Surrogate-model predictions

HfO2 [Pca21], Li on Hf's site next to N on O's site
functional: estimated HSE06
remark: shallow levels aren't counted
E_c − ε(4+/2+): 4.72 eV

zinc-blende InP [F-43m], defect pair of a vacancy on the P sublattice and Sb incorporated on the In sublattice
functional: ML-predicted HSE06
remark: shallow levels aren't counted
ε(0/−) − E_v: 1.32 eV

cubic Y3Al5O12 [Ia-3d], interstitial Sn diffusion, garnet, charge state +2
functional: ML-HSE06
migration barrier: 1.15 eV

zincite (ZnO), defect pair of H in an interstitial position and Ta incorporated on the Zn sublattice
functional: ML-HSE06
remark: shallow levels aren't counted
ε(2+/0) − E_v: 2.45 eV

zinc-blende ZnTe, defect pair of N in an interstitial position and P incorporated on the Te sublattice
functional: ML-estimated HSE06
remark: shallow levels aren't counted
ε(−/2−) − E_v: 1.03 eV

diamond cubic Si [Fd-3m], defect pair of N in an interstitial position and a substitutional In impurity
functional: ML-estimated HSE06
binding energy E_b for In_Si^- + N_i^0 -> (In_Si–N_i)^- (positive if bound): 0.47 eV

zinc-blende SiGe [F-43m], defect pair of Se incorporated on the Si sublattice and Al incorporated on the Ge sublattice, an ordered alloy
functional: ML-predicted HSE06
binding energy E_b for Fermi level at the conduction band minimum (positive if bound): 0.61 eV

beta-Si3N4 [P63/m], S on N's site next to Y on Si's site
functional: estimated HSE06
remark: shallow levels aren't counted
ε(2+/+) − E_v: 0.01 eV

ZrSiO4 [I41/amd], C on Si's site next to Ni on Si's site
functional: ML-estimated HSE06
remark: shallow levels aren't counted
ε(0/−) − E_v: 2.04 eV

SiC [F-43m], N migration by the vacancy mechanism, 3C, on Si's site, paired with a vacancy of Si, charge -1
functional: ML-estimated r2SCAN
migration barrier: 5.82 eV

monoclinic Al2O3 [C2/m], Al-vacancy-assisted migration of Al-site Ta, θ-phase, charge state -3
functional: ML-r2SCAN
migration barrier: 2.69 eV

orthorhombic Si2N2O [Cmc2_1], defect pair of Mn in an interstitial position and antisite O on the N sublattice
functional: ML-predicted HSE06
remark: shallow levels aren't counted
ε(2+/+) − E_v: 2.23 eV

monoclinic HfZrO4 [Pc], defect pair of W incorporated on the Hf sublattice and S incorporated on the O sublattice, an ordered alloy
functional: ML-HSE06
remark: shallow levels aren't counted
ε(2+/+) − E_v: 3.19 eV

β-Ga2O3, defect pair of Be in an interstitial position and a vacancy on the O sublattice
functional: ML-estimated HSE06
binding energy E_b for V_O^0 + Be_i^2+ -> (V_O–Be_i)^2+ (positive if bound): 0.31 eV

bromellite (BeO), defect pair of vanadium in an interstitial position and Cu in an interstitial position
functional: surrogate HSE06
binding energy E_b for Cu_i^- + vanadium_i^3- -> (Cu_i–vanadium_i)^4- (positive if bound): 0.59 eV

wurtzite AlN [P63mc], Mn on Al's site next to Sc on Al's site
functional: surrogate HSE06
binding energy E_b for Mn_Al^0 + Sc_Al^0 -> (Mn_Al–Sc_Al)^0 (positive if bound): 0.12 eV

hexagonal GaN [P6_3mc], interstitial Ag diffusion, wurtzite, charge state +1
functional: ML-predicted r2SCAN
migration barrier: 0.86 eV

tetragonal HfSiO4 [I4_1/amd], defect pair of La incorporated on the Si sublattice and Cu incorporated on the Si sublattice
functional: ML-HSE06
binding energy E_b for Cu_Si^0 + La_Si^+ -> (Cu_Si–La_Si)^+ (positive if bound): 0.96 eV

LaAlO3 [R-3c], Ge migration by the interstitial mechanism, rhombohedral, charge 0
functional: surrogate HSE06
migration barrier: 0.91 eV

h-BN [P63/mmc], Ti on B's site next to interstitial Na
functional: ML-predicted HSE06
binding energy E_b for Fermi level at the valence band maximum (positive if bound): -0.39 eV

ZnSe [F-43m], Si migration by the interstitial mechanism, zinc-blende, charge +1
functional: ML-estimated r2SCAN
migration barrier: 0.63 eV

romarchite (SnO), defect pair of a vacancy on the Sn sublattice and Ta incorporated on the Sn sublattice
functional: estimated HSE06
binding energy E_b for Fermi level in the middle of the gap (positive if bound): 0.69 eV

MgO [Fm-3m], C on Mg's site next to a vacancy of Mg
functional: ML-HSE06
binding energy E_b for C_Mg^2+ + V_Mg^- -> (C_Mg–V_Mg)^+ (positive if bound): 2.07 eV

YF3 [Pnma], Ga migration by the interstitial mechanism, orthorhombic, charge +3
functional: ML-estimated HSE06
migration barrier: 1.63 eV